Estimated by a model fitted to DFT

With surrogate r2SCAN+rVV10, we obtain for the OsO2 (101)–Cr (110) interface (remark: this method has passed no lab check, and failed one on pairs that react) an ideal work of separation of 4.66 J m-2.

Calculations on Mo(110) on B-ended MoB2(0001) (rhombohedral MoB2 structure) with surrogate r2SCAN+rVV10 (remark: this method has passed no lab check, and failed one on pairs that react) yield an ideal work of separation of 4.8 J m-2.

With surrogate r2SCAN+rVV10, we obtain for δ-Ni2Si (101) grown on orthorhombic BaPd (010) an ideal work of separation of 1.91 J m-2.

Calculations on I4/mcm Mo5Ge3(101) on Imm2 Cu2GeTe3(121) with surrogate r2SCAN+rVV10 yield an ideal work of separation of 2.63 J m-2.

With surrogate r2SCAN+rVV10, we obtain for orthorhombic Ni3B (010) grown on rutile IrO2 (100) an ideal work of separation of 3.7 J m-2.

With surrogate r2SCAN+rVV10, we obtain for trigonal HfSe2 (0001) grown on cubic CdTe (100) an ideal work of separation of 0.24 J m-2.

With surrogate r2SCAN+rVV10, we obtain for tetragonal FeNi (100) grown on orthorhombic Fe3Al2Si4 (001) an ideal work of separation of 4.23 J m-2.

Calculations on Fm-3m ThGe(100) on Pnma YF3(010) with surrogate r2SCAN+rVV10 (remark: this method failed a lab check: work of separation) yield an ideal work of separation of 0.67 J m-2.